Output of a DFT surrogate for real and hypothetical materials:

[ML-r2SCAN+rVV10] Fm-3m PbS(100) on P63/mmc Al5C3N(0001) (remark: this method failed a lab check): work of separation = 0.61 J m-2
[ML-HSE06 + spin-orbit coupling] interface of AlGaSb (Al content 43.75%) with AlGaSb (Al content 50%) (substrate: ZnTe(110)) (remark: this method failed a lab check): conduction band offset (Al0.5Ga0.5Sb relative to Al0.4375Ga0.5625Sb) = 0.01 eV
[ML-r2SCAN+rVV10] (101) K2Y2NpS6 surface [C2/m, monoclinic], from the bulk band edges: valence band maximum below the vacuum level = 5.04 eV
[ML-r2SCAN+rVV10] CuBiP2S6 [P-1] (remark: without LO-TO splitting): ω_max(Γ) = 596 cm⁻¹
[ML-r2SCAN meta-GGA] Hf3Se4 [C2/m, monoclinic]: G = 44.9 GPa
[an ML model of a dielectric-dependent hybrid + spin-orbit coupling] β-Al0.5In0.25Ga1.25O3/β-Al1.5In0.25Ga0.25O3 on β-In0.5Ga1.5O3(010) (remark: this method failed a lab check): valence band offset (β-Al0.5In0.25Ga1.25O3 relative to β-Al1.5In0.25Ga0.25O3) = 0.30 eV
[ML-r2SCAN meta-GGA] amorphous Sb56S28Se16 (remark: a learned potential made the glass): total dielectric constant (electronic + ionic) = 30.3
[ML-r2SCAN with hybrid band edges] a-Y0.7Zr0.3O1.65 deposited on 1L-WS2 (remark: a learned potential made the glass; this method failed a lab check): conduction band discontinuity (barrier for electrons) = 2.89 eV
[ML-r2SCAN meta-GGA] (001) Na2Ce3MnN3O3 surface [P-4, tetragonal]: specific surface energy = 0.60 J m-2
[ML-r2SCAN+U] InAl2TiO6 [Pna21]: heat of formation = -2.95 eV per atom
[ML-r2SCAN+rVV10] (10-10) Ti12In8PC7 surface [P-3m1, trigonal]: specific surface energy = 1.77 J m-2
[ML-r2SCAN+rVV10 on a learned potential's paths] KAl2In4Te2As5 [P-4m2, tetragonal], migration of the potassium vacancy, ion charge: 1, path: the easiest: migration energy ΔE_m = 1.01 eV